Estimates, from a fitted model

ML-estimated fundamental gap [eV]
SbI0.6Mo0.4 [C2/m]: 0.43
KGaNi2O4: 2.68
Na3SBr: 3.46
Ca2(S2O5)(SO3): 5.13
Sr4LiW2N7: 2.47
LiCu3GeS4: 2.23
SrKAg0.8Cu0.2S3 [Cmcm]: 1.78
Ag0.2Cu1.8MnSiS4: 2.58
Cs2SeBr3.96Cl0.04I2: 1.77
Ca0.25Pb0.75La2S2F4: 2.92
Zn0.8Fe0.2S: 2.63
Zn2CoCu4Si2Te10: 1.05
Na2In6Te10WSe2: 1.12
Ca2SnSe0.02S3.98: 2.33
K2Zn0.18Cd2.82Te4: 2.16
Sr1.714Ba0.05H2.529I: 3.23
EuY3S6: 1.80
CeMg3P3: 0.89
Cs0.5Rb0.5PrCdTe3: 1.79
Ba(KS)2: 3.55
Ag3SBr0.4I0.6 [Pm-3m]: 1.00
Ca0.1Cu0.9O: 1.19
SnFe2Se3: 0.46
Zn3As1.3P0.7: 1.01
K2PdBr6: 1.60
MgMnF6 [R-3m]: 3.37
Sr2HN: 1.88
NaGe2AsF10: 5.57
Tl9Sb3S14W: 1.77
GaSb0.2As0.8: 0.96
Sb2Se0.92O0.08S2: 1.38
Ba2SiAg4P6O21: 4.16